These calculated values have been blurred a little, so none is exact

We ran approximate HSE06 on a nearest-neighbor pair of silicon in place of one hafnium atom and a calcium atom occupying a hafnium site in monoclinic HfO2 [P21/c] (remark: some electrons of Ca_Hf–Si_Hf(-3) may be the host's own) and found that its pair binding energy at total charge -3 is 0.14 eV. When the P_Ge-Si_Ge complex in alpha-quartz GeO2 is calculated with approximate HSE06, the E_B (neutral) is 0.06 eV.